S$_2$Zn$_3$ (space group Cmcm); ML-r2SCAN meta-GGA; vib. free energy (50 K) 33.1 meV per atom
Pd$_4$Cu$_5$Al (space group R$\bar{3}$m); ML-r2SCAN meta-GGA; vib. free energy (50 K) 30.6 meV per atom
Mn$_2$GeO$_5$ (space group C2); ML-r2SCAN meta-GGA; vib. free energy (50 K) 72.5 meV per atom
CaP$_5$ (space group P2$_1$/m); ML-r2SCAN meta-GGA; vib. free energy (50 K) 48.3 meV per atom